{"formula": "Nb2AgBiRh2IBr5", "sg": "No. 40", "xc": "ML-r2SCAN+rVV10", "me* (DOS) [mₑ]": 2.8}
{"formula": "Ra3OTe2", "sg": "Pnma", "xc": "ML-r2SCAN+rVV10", "me* (DOS) [mₑ]": 0.49}
{"formula": "As21H15N2O", "sg": "P21/m", "xc": "ML-r2SCAN+rVV10", "me* (DOS) [mₑ]": 1.33}
{"formula": "Sc3V(AsO4)4", "sg": "No. 6", "xc": "ML-r2SCAN+U", "me* (DOS) [mₑ]": 9.2}
{"formula": "Na2PaSe3", "sg": "Immm", "xc": "ML-r2SCAN+rVV10", "me* (DOS) [mₑ]": 9.5}
{"formula": "MgInGa2BiS7", "sg": "No. 1", "xc": "ML-r2SCAN", "me* (DOS) [mₑ]": 1.21}
{"formula": "indium gallium platinum fluoride (In7GaPt8F48)", "sg": "No. 12", "xc": "ML-r2SCAN", "me* (DOS) [mₑ]": 3.9}
{"formula": "K2CaCeS4", "sg": "P2/m", "xc": "ML-r2SCAN+rVV10", "me* (DOS) [mₑ]": 29}